Approximate values from a learned model (not first-principles results):

ML-r²SCAN gives triclinic zinc metavanadate (ZnV2O6) (P-1, No. 2) (remark: without LO-TO splitting) a highest-frequency Γ mode without LO–TO splitting of 973 cm^-1.